compound  space group  functional  imaginary relative permittivity (2nk) at 633 nm
Nb2VAuC  P4/mmm, No. 123  ML-r²SCAN  25.0
SnRh8WAu6  Pmmn, No. 59  ML-r²SCAN  27.5
LaRuIr2  P2_1/m, No. 11  ML-r²SCAN  31.3
Sn6Se5O  C2/m  ML-r²SCAN+rVV10  31.4
Sc2TiRuSi2  P-4m2, No. 115  ML-r²SCAN  19.3
Ca6Cu2S  Fm-3m, No. 225  ML-r²SCAN  7.2
Ca17Ru2Au5  Im-3  ML-r²SCAN  12.1
Ti10Ga3Bi2Pd2Pb6  P4_2/mmc, No. 131  ML-r²SCAN  22.0
SrZn2Al  P4/nmm, No. 129  ML-r²SCAN  20.8
MgRh3  C2/m, No. 12  ML-r²SCAN  30.9
SmLuB4  P6/mmm, No. 191  ML-r²SCAN  9.2
Hf7V2Co2Se18  Imm2, No. 44  ML-r²SCAN+rVV10  5.9
LaCoIr  Imma, No. 74  ML-r²SCAN  27.0
Pt2InAl  P-6m2  ML-r²SCAN  14.0
VMn4Hg  F-43m, No. 216  ML-r²SCAN  24.1
KLiGaFeSn  I4/mmm, No. 139  ML-r²SCAN  14.5
Ta2CoAu  P4mm, No. 99  ML-r²SCAN  25.3
Fe5Rh2Pd3  C2/m, No. 12  ML-r²SCAN  25.9
CaMgGa3Ag2Sn7  P-1, No. 2  ML-r²SCAN  28.6
LaOGeSi  I41/amd  ML-r²SCAN  12.3
In3Mg4Sn4  Immm  ML-r²SCAN  30.4
Ga3Mg2Pd3  P6_3/mcm, No. 193  ML-r²SCAN  23.2
Nd6GeGa2S3  C2/m, No. 12  ML-r²SCAN+rVV10  10.0
Au12HgSn6  R-3  ML-r²SCAN+rVV10  19.9